Surrogate-model predictions

Within estimated HSE06, a B-on-Al substitution paired with a Zr-on-Al substitution (B_Al–Zr_Al) in sapphire (Al2O3) is found to have an E_bind (energy cost of separating the pair) for Fermi level at the conduction band minimum of 1.67 eV.
Within estimated HSE06, Ag on Si's site next to B on Si's site in diamond cubic Si (Fd-3m) is found to have an E_bind (energy cost of separating the pair) for neutral defects of 0.8 eV.
Interstitial Fe next to interstitial Na in wurtzite GaN (P63mc) was studied in ML-HSE06, where its E_bind (energy cost of separating the pair) for neutral defects equals 0.22 eV.
Within ML-HSE06, an As-on-O substitution paired with a N-on-O substitution (As_O–N_O) in m-ZrO2 is found to have an E_bind (energy cost of separating the pair) for Fermi level in the middle of the gap of 1.24 eV.